Properties predicted by machine learning for real and hypothetical materials (not calculations):

## hexagonal LaPdAl9 (P63/mmc, hexagonal)
ML-r2SCAN results
daylight through a 10 nm film: 13 %

## tetragonal PbLaCo2O5 (P4/mmm, tetragonal)
ML-r2SCAN+U results
Poisson ratio: 0.32

## orthorhombic Ti2Rh3Pt3 (Pmmm, orthorhombic)
ML-r2SCAN results
sunlight absorbed by an opaque piece: 36 %

## cubic CrAuAl2 (Fm-3m, cubic)
ML-r2SCAN results
absorption of a small sphere in water (400 to 700 nm): 13 μm²/μm³

## monoclinic La4Zn3Ru3Rh4 (C2/m, monoclinic)
ML-r2SCAN results
states at the Fermi level: 0.55 per eV per atom

## rhombohedral Rb4PbCl6 (R-3c, rhombohedral)
ML-HSE06 results
predicted least direct gap: 5.3 eV

## Ta17SbN30 (Amm2)
ML-r2SCAN results
volume: 13 Å³ per atom

## amorphous SiMgOxNy (Si:Mg = 85:15, O:N = 78:22)
ML-r2SCAN with HSE06's shift results
remark: a learned potential made the glass; this method failed a lab check
refractive index at 633 nm: 1.62

## trigonal BaZnSnF6 (P3, trigonal)
ML-r2SCAN results
predicted gap slope with log volume: 0.9 eV

## orthorhombic NbZn3NiPt2Au (Amm2, orthorhombic)
ML-r2SCAN results
reflectance (550 nm): 59 %

## tetragonal CuZr2S4 (P4/nmm, tetragonal)
ML-HSE06 results
predicted band gap with spin-orbit coupling: 0.0 eV

## orthorhombic Y5ScRh6 (Cmmm, orthorhombic)
ML-r2SCAN results
volume: 19 Å³ per atom

## RbInTeOF4 (P21)
ML-r2SCAN results
largest longitudinal g: 170 mV m/N

## BiIrS4 (P1)
ML-HSE06 results
predicted least direct gap: 1.6 eV

## monoclinic MnSb2O6 (C2/m, monoclinic)
ML-r2SCAN+U results
net magnetic moment: 0.00 μB per atom

## cubic AlNi4Sb (F-43m, cubic)
ML-r2SCAN results
magnon bandwidth: 108 meV